Estimated by a model fitted to DFT

At the ML-r2SCAN meta-GGA level, Sn_i diffusion in LaAlO3 (lanthanum aluminum oxide) in R-3c, rhombohedral (rhombohedral, neutral) shows a migration barrier of 1.02 eV. According to estimated r2SCAN meta-GGA, N migration by the interstitial mechanism in Ga2O3 in C2/m (β-phase, charge 0) has a migration barrier of 1.2 eV.